These calculated values have been blurred a little, so none is exact

Within approximate DFT (r2SCAN), Pd diffusing interstitially in garnet Y3Al5O12 (space group Ia-3d, no. 230) (q=0) is found to have an E_mig for 3D diffusion of 0.1 eV.
Within approximate hybrid DFT (HSE06), a substitutional Bi dopant neighboring a substitutional Bi dopant in diamond cubic Si is found to have an E_b (> 0 is attractive) for Bi_Si¹⁺ + Bi_Si¹⁺ → (Bi_Si-Bi_Si)²⁺ of 0.18 eV.
A B-on-Si substitution neighboring antisite Si on the Hf sublattice in zircon-type HfSiO4 was studied in approximate hybrid DFT (HSE06) (remark: the host may rearrange around B_Si–Si_Hf(+2)), where its transition level (2+/0) above E_v equals 0.55 eV.
Within approximate DFT (r2SCAN), Pt migration by the vacancy mechanism in TiN (space group Fm-3m) (rock-salt, on Ti's site, paired with a vacancy of Ti) is found to have an E_mig for 3D diffusion of 3.61 eV.
Al on Ge's site next to Sn on Ge's site in diamond-cubic Ge (space group Fd-3m) was studied in approximate hybrid DFT (HSE06), where its E_b (> 0 is attractive) for E_F at midgap equals 0.29 eV.
Within approximate hybrid DFT (HSE06), a N-on-O substitution neighboring a Si-on-Al substitution in theta-Al2O3 is found to have a donor level (1+/0) below E_c of 5.11 eV.
Within approximate hybrid DFT (HSE06), a Sc-on-Hf substitution neighboring a Ti-on-Hf substitution in monoclinic HfO2 (space group P21/c, no. 14) (remark: the host may rearrange around Sc_Hf–Ti_Hf(+1)) is found to have a donor level (1+/0) above E_v of 0.42 eV.
Within approximate hybrid DFT (HSE06), a Mg-vacancy complex in cubic diamond (C) (remark: Mg_C–v_C(-3) may not be converged) is found to have a triple acceptor level (2-/3-) below E_c of 1.36 eV.
Diffusion of Ti-site Mg via Ti vacancies in C54 TiSi2 (space group Fddd, no. 70) was studied in approximate DFT (r2SCAN) (remark: 2 of the search's elastic bands or relaxations gave no result, which could hide a lower path), where its E_mig for 3D diffusion equals 4.06 eV.
Si on As's site next to Zn on Ga's site in zinc-blende GaAs (space group F-43m) was studied in approximate hybrid DFT (HSE06), where its E_b (> 0 is attractive) for Si_As¹⁻ + Zn_Ga¹⁻ + h⁺ → (Si_As-Zn_Ga)¹⁻ equals 0.07 eV.
Within approximate hybrid DFT (HSE06), F on O's site next to interstitial H in Si2N2O (space group Cmc21) is found to have an E_b (> 0 is attractive) for E_F at the CBM of -0.12 eV.
Within approximate hybrid DFT (HSE06), F on O's site next to F on O's site in wurtzite BeO (space group P63mc) is found to have an E_b (> 0 is attractive) for F_O¹⁺ + F_O¹⁺ → (F_O-F_O)²⁺ of -0.74 eV.
Within approximate hybrid DFT (HSE06), C on O's site next to Ge on Ga's site in beta-Ga2O3 (space group C2/m) (remark: the host may rearrange around C_O–Ge_Ga(+7); C_O–Ge_Ga(+7) may not be converged; C_O–Ge_Ga(+5) may not be converged; the host may rearrange around C_O–Ge_Ga(+5)) is found to have a transition level (7+/5+) above E_v of 0.95 eV.
Within approximate hybrid DFT (HSE06), a Mg-on-Si substitution neighboring a H interstitial defect in alpha-quartz SiO2 (remark: the host may rearrange around Mg_Si(0)) is found to have an E_b (> 0 is attractive) for neutral pair from neutral constituents of 5.99 eV.
Ti diffusing interstitially in bixbyite Y2O3 (space group Ia-3, no. 206) (q=+4) was studied in approximate hybrid DFT (HSE06) (remark: r2SCAN's barrier changed by -0.51 eV from the smaller supercell to the larger, so it may not be converged in the cell's size), where its E_mig for 3D diffusion equals 1.92 eV.
Within approximate hybrid DFT (HSE06), C on As's site next to a vacancy of As in cubic BAs (space group F-43m) (remark: C_As–v_As(0) can rearrange into a lower defect; v_As(0) can rearrange into a lower defect) is found to have an E_b (> 0 is attractive) for neutral pair from neutral constituents of 1.85 eV.
A H interstitial defect neighboring a H interstitial defect in 4H-SiC was studied in approximate hybrid DFT (HSE06), where its E_b (> 0 is attractive) for neutral pair from neutral constituents equals 3.57 eV.
A Mg-on-Al substitution neighboring a Si-on-Al substitution in wurtzite AlN (space group P63mc, no. 186) was studied in approximate hybrid DFT (HSE06), where its E_b (> 0 is attractive) for E_F at the VBM equals -0.07 eV.
Within approximate hybrid DFT (HSE06), a P-on-Si substitution neighboring the Ge vacancy in zincblende Si0.5Ge0.5 (space group F-43m, no. 216) (an ordered alloy) (remark: P_Si–v_Ge(0) can rearrange into a lower defect; P_Si(+1) can rearrange into a lower defect; v_Ge(-1) can rearrange into a lower defect) is found to have an E_b (> 0 is attractive) for P_Si¹⁺ + V_Ge¹⁻ → (P_Si-V_Ge)⁰ of 1.44 eV.
Within approximate hybrid DFT (HSE06), an Y-on-Hf substitution neighboring an Y-on-Zr substitution in ordered Hf0.5Zr0.5O2 (space group Pc, no. 7) (an ordered alloy) (remark: the host may rearrange around Y_Hf–Y_Zr(+2); the host may rearrange around Y_Hf–Y_Zr(+1)) is found to have a double donor level (2+/1+) below E_c of 5.44 eV.
Diffusion of Ti-site Sr via Ti vacancies in anatase TiO2 (space group I41/amd, no. 141) (q=-6) was studied in approximate hybrid DFT (HSE06) (remark: The guest and the vacancy have formal charges of one sign, so they may repel, and be kept together only by the definition), where its migration barrier E_m in the [1 0 0] direction equals 2.71 eV.
Within approximate hybrid DFT (HSE06), a Ta-on-W substitution neighboring the Se vacancy in 2H-WSe2 is found to have an E_b (> 0 is attractive) for E_F at midgap of -0.1 eV.
Within approximate hybrid DFT (HSE06), a S-on-P substitution neighboring the Ga vacancy in cubic GaP is found to have a double acceptor level (1-/2-) above E_v of 0.86 eV.
An Y-on-La substitution neighboring an Y-on-La substitution in A-La2O3 was studied in approximate hybrid DFT (HSE06), where its E_b (> 0 is attractive) for E_F at midgap equals -0.15 eV.
A F-on-O substitution neighboring a F-on-O substitution in ZrSiO4 (space group I41/amd, no. 141) was studied in approximate hybrid DFT (HSE06) (remark: the host may rearrange around F_O–F_O(-1); the host may rearrange around F_O(-1)), where its E_b (> 0 is attractive) for F_O¹⁻ + F_O⁰ → (F_O-F_O)¹⁻ equals 0.93 eV.
Br migration by the interstitial mechanism in Si3N4 (space group P63/m) (β-phase, charge -1) was studied in approximate DFT (r2SCAN), where its migration barrier E_m in the [0 0 1] direction equals 0.2 eV.
An O-on-S substitution neighboring a P-on-S substitution in 2H-MoS2 was studied in approximate hybrid DFT (HSE06), where its E_b (> 0 is attractive) for E_F at midgap equals -0.08 eV.
Within approximate hybrid DFT (HSE06), Nb on Zr's site next to a vacancy of O in monoclinic ZrO2 (space group P21/c) is found to have an E_b (> 0 is attractive) for Nb_Zr⁰ + V_O⁰ → (Nb_Zr-V_O)⁰ of 0.39 eV.
Within approximate hybrid DFT (HSE06), a N-on-O substitution neighboring a F interstitial defect in InGaZnO4 (space group P2/m, no. 10) (an ordered alloy) (remark: N_O–F_i can rearrange into a lower defect; F_i can rearrange into a lower defect) is found to have an E_b (> 0 is attractive) for N_O⁰ + F_i¹⁻ → (N_O-F_i)¹⁻ of -0.13 eV.
A Li-on-Ga substitution neighboring an O-on-N substitution in wurtzite GaN was studied in approximate hybrid DFT (HSE06), where its E_b (> 0 is attractive) for E_F at the VBM equals 1.02 eV.
A Mg-on-B substitution neighboring the B vacancy in h-BN (space group P63/mmc, no. 194) was studied in approximate hybrid DFT (HSE06) (remark: Mg_B–v_B(-3) may not be converged; Mg_B–v_B(-4) may not be converged; Mg_B–v_B can rearrange into a lower defect), where its transition level (3-/4-) below E_c equals 0.6 eV.
Within approximate hybrid DFT (HSE06), an Ag-on-Zn substitution neighboring the O vacancy in B4 ZnO is found to have a transition level (1+/1-) above E_v of 1.76 eV.